# Machine-learning estimates for possibly hypothetical materials (not first-principles results)

Crystal & Symmetry & Functional & Predicted E$_g$ [eV] \\
\hline
AgPO$_3$ & #14 & ML-DFT-HSE06 & 3.93 \\
cesium yttrium iodide (CsYI$_4$) & #57 & ML-DFT-HSE06 & 3.76 \\
zirconium niobium oxide (Zr$_{15}$NbO$_{32}$) & #23 & ML-DFT-HSE06 & 2.01 \\
sodium vanadium oxide (NaVO$_3$) & #161 & an ML model of an optimally tuned hybrid & 3.98 \\
SnSi15S32 & I-4 & ML-DD-RSH-CAM with spin-orbit coupling & 4.32 \\
Au3Ga3Si5Sc8Se4 & P1 & ML-DFT-HSE06 & 0.00 \\
C$_{12}$H$_9$CdN$_3$O$_4$ & #2 & ML-DFT-HSE06 & 4.09 \\
Zr$_2$TeAsS & #10 & ML-DFT-HSE06 & 0.00 \\
CoSrSbO$_5$ & #1 & ML-DFT-HSE06 & 2.91 \\
PdBi$_4$Sc$_2$MgF$_{22}$ & #2 & ML-DFT-HSE06 & 3.99 \\
CaSb$_2$Te$_4$ & #2 & ML-DFT-HSE06 & 0.92 \\
intermetallic La$_3$Ga$_4$Ni$_7$Sn & #194 & ML-DFT-HSE06 & 0.00 \\
indium tin sulfide (InSnS$_3$) & #162 & ML-DFT-HSE06 & 1.33 \\
LaScB$_2$O$_6$ & #11 & ML-DFT-HSE06 & 6.39 \\
Cu$_2$SiSe$_3$ & #9 & ML-DFT-HSE06 & 1.44 \\
ordered Mg$_{0.5}$Zn$_{0.5}$S & #160 & ML-DFT-HSE06 & 3.60 \\
Na2CuH3 & Cmce & ML-DFT-HSE06 & 3.08 \\
Sr$_8$Sb$_3$Se$_2$S$_4$ & #10 & ML-DFT-HSE06 & 0.10 \\
KCsSi$_{21}$GeSe$_8$S & #84 & ML-DFT-HSE06 & 1.33 \\
FrNpTeS & C2/m & ML-DFT-HSE06 & 1.33 \\
SrGe$_2$TeSe$_4$ & #99 & ML-G0W0 with spin-orbit coupling & 1.48 \\
scandium technetium oxide (Sc$_2$TcO$_5$) & #166 & ML-DFT-HSE06 & 2.70 \\
ZrTiN2 & R-3m & ML-DFT-HSE06 & 0.00 \\
barium tin oxide (Ba$_2$SnO$_4$) & #138 & ML-G0W0 with spin-orbit coupling & 4.95 \\